Estimated by a model fitted to DFT

1. monoclinic HfO2, Ba on Hf's site next to interstitial N: ML-predicted HSE06 binding energy, neutral complex from neutral partners 3.23 eV
2. cubic BAs (space group F-43m), Ag in place of one B atom paired with an Y_B substitution: estimated HSE06 binding energy associated with Ag_B(+1) + Y_B(0) → Ag_B–Y_B(+1) 0.47 eV
3. hafnon, HfSiO4, 1NN complex of the N_i defect with one Fe atom in place of a host Si atom: ML-HSE06 energy lowering upon pairing, Fe_Si(-1) + N_i(-1) → Fe_Si–N_i(-2) 0.22 eV
4. θ-Al2O3, N at a site normally held by O with a single C interstitial as its nearest neighbour: estimated HSE06 charge-conserving binding energy for N_O(0) + C_i(+2) → N_O–C_i(+2) 2.32 eV
5. β-Si3N4, nearest-neighbor pair of a magnesium atom occupying a silicon site and carbon in place of one nitrogen atom: surrogate HSE06 neutral binding energy 1.87 eV
6. Si2N2O (space group Cmc21), F_N substitutional defect immediately neighbouring Mn on the Si sublattice: surrogate HSE06 charge-conserving binding energy for F_N(+2) + Mn_Si(0) → F_N–Mn_Si(+2) 0.81 eV
7. β-Ga2O3, Si replacing a Ga atom beside Mo on the Ga site: ML-HSE06 pair binding energy at total charge +2 -0.33 eV
8. Hf0.5Zr0.5O2 in hafnia's polar orthorhombic form, with Hf and Zr in alternate (001) planes, Al atom occupying a Hf site paired with a Fe_i interstitial: ML-HSE06 complex binding energy for total charge -2 0.37 eV
9. germanium, 1NN complex of a vacant Ge site with Zn occupying one Ge site: surrogate HSE06 neutral complex dissociation energy 1.34 eV
10. hexagonal La2O3 (space group P-3m1), Mn substituting for La next to an O_i interstitial: ML-predicted HSE06 binding energy for Mn_La(0) + O_i(0) → Mn_La–O_i(0) 0.37 eV
11. wurtzite ZnO (space group P63mc), first-neighbour pair formed by one Zn atom in an interstitial position and one Co atom in an interstitial position: ML-HSE06 binding energy (positive if they attract) (Fermi level at the valence band's top) -1.7 eV
12. InGaZnO4 (space group P2/m), Ga vacancy paired with a K atom at an interstitial site, an ordered alloy: ML-HSE06 binding energy, neutral complex from neutral partners 2.67 eV
13. bulk 2H-WSe2, As at a site normally held by W in the first coordination shell of an interstitial Fe atom: estimated HSE06 binding energy for E_F pinned at the conduction band's bottom 0.46 eV
14. cubic BN, Mg_B-Sb_B pair: ML-predicted HSE06 binding energy (positive if they attract) (Mg_B(-1) + Sb_B(0) → Mg_B–Sb_B(-1)) 0.48 eV
15. low quartz (SiO2), B substituting for Si with the Cu_i defect as its nearest neighbour: estimated HSE06 binding energy (positive if they attract) (B_Si(0) + Cu_i(+1) → B_Si–Cu_i(+1)) 2.52 eV
16. silicon, nearest-neighbor pair of a Cu_i interstitial and phosphorus replacing a silicon atom: estimated HSE06 binding energy for all-neutral constituents 0.45 eV
17. 4H-SiC, substitutional Mg on the Si sublattice next to a Cu interstitial: ML-estimated HSE06 binding energy with the Fermi level at the conduction band's bottom 0.77 eV
18. diamond (C), nearest-neighbour pair of B on the C sublattice and the Co_i defect: estimated HSE06 binding energy when E_F lies at the conduction band's bottom 0.02 eV
19. bixbyite In2O3 (space group Ia-3), nearest-neighbor pair of chlorine replacing an oxygen atom and calcium on the indium site: ML-HSE06 charge-conserving binding energy for Ca_In(-1) + Cl_O(+1) → Ca_In–Cl_O(0) 0.6 eV
20. sphalerite (ZnS), C_S-Sr_Zn pair: ML-HSE06 binding energy (positive if they attract) (C_S(+2) + Sr_Zn(0) → C_S–Sr_Zn(+2)) 0.82 eV
21. CuAu-I ordered InGaAs2, barium replacing a gallium atom next to silicon at a gallium site, an ordered alloy: estimated HSE06 fixed-charge binding energy (q = 0) 0.46 eV
22. rutile TiO2, Mn_i interstitial beside Ga replacing a Ti atom: estimated HSE06 charge-conserving binding energy for Ga_Ti(-1) + Mn_i(+3) → Ga_Ti–Mn_i(+2) 0.52 eV
23. zinc-blende GaAs (space group F-43m), lanthanum substituting for gallium beside carbon on the arsenic site: ML-HSE06 charge-neutral pair binding energy 0.39 eV
24. bulk 2H-MoS2, nearest-neighbour configuration of a single Ba atom replacing Mo and substitutional Cl on the S site: ML-predicted HSE06 pair binding energy (Ba_Mo(0) + Cl_S(+1) → Ba_Mo–Cl_S(+1)) 0.96 eV